Surrogate-model predictions for known or invented materials (not simulated directly)

Li₂Pb₃PuSe₆ (C2/m)
functional: ML-r2SCAN shifted to the HSE06 gap
long-wavelength Δn: 0.3

Hg₇CdInGa₁₅O₃₂ (P2₁/c)
functional: ML-r2SCAN+rVV10 shifted to the HSE06 gap
long-wavelength Δn: 0.05